## Ti6GaZn (space group I4/mmm)
ML-r2SCAN results
volume: 17 Å³ per atom

## RbAu (space group Pm-3m)
ML-r2SCAN results
volume: 35 Å³ per atom